Estimates for ideal, clean interfaces

Pnma Ir3Si4(100) on I4/mmm Hf3Te2(001) by estimated r2SCAN+rVV10 -> work of separation W_sep 0.9 J/m2